A fitted model's guesses for materials that may not exist (not simulated directly).

According to ML-DFT (r2SCAN), Sn25.5Mg14.9O47.1N12.5 glass (remark: a learned potential made the glass) has a dielectric constant κ (static) of 15.6.